Surrogate-model predictions (not first-principles results).

ML-r²SCAN gives Ag3Sn on amorphous Al2O3 with 4.5 O/nm² between them (remark: a learned potential made the glass) a rigid work of separation of 2.40 J/m^2. ML-r²SCAN gives AgNi on Al2O3, with 4.5 O/nm² at the interface (remark: a learned potential made the glass) a rigid work of separation of 2.02 J/m^2. ML-r²SCAN predicts that crystalline CrNi on ZrO2 (remark: a learned potential made the glass) has a rigid work of separation of 2.97 J/m^2. ML-r²SCAN gives crystalline Ti on ZrO2, with 2 O/nm² at the interface (remark: a learned potential made the glass) a rigid work of separation of 4.97 J/m^2. ML-r²SCAN predicts that MgPd on ZrO2 (remark: a learned potential made the glass) has a rigid work of separation of 1.87 J/m^2. ML-r²SCAN gives crystalline ReN on ZrO2, with 7 O/nm² at the interface (remark: a learned potential made the glass) a rigid work of separation of 3.38 J/m^2. ML-r²SCAN gives Sr3Lu on amorphous ZrO2 (remark: a learned potential made the glass) a rigid work of separation of 3.53 J/m^2. ML-r²SCAN gives Pb3Sc on amorphous Al2O3 with 2 O/nm² between them (remark: a learned potential made the glass) a rigid work of separation of 1.94 J/m^2.